Task: estimate the ML-r2SCAN+U result for Co3Fe4As6O24 [P-1, no. 2].
Answer: longitudinal sound speed 6.3 km/s